Estimated by a model fitted to DFT

When P-31m Ta2N(0001) on P63/mmc Hf(0001) is calculated with ML-r2SCAN+rVV10, the interface separation energy is 5.61 J/m².
We ran ML-r2SCAN+rVV10 on a cubic Mo (100)/orthorhombic SrSnO3 (001) junction (remark: this method failed a lab check: work of separation) and found that its interface separation energy is 3.22 J/m².
We ran ML-r2SCAN+rVV10 on Im-3m Fe(100) on F-43m TmNiSb(110) (remark: this method failed a lab check: work of separation) and found that its interface separation energy is 2.87 J/m².
When a cubic ScNi2 (100)/tetragonal ZnSb2O6 (100) junction is calculated with ML-r2SCAN+rVV10 (remark: this method failed a lab check: work of separation), the interface separation energy is 4.66 J/m².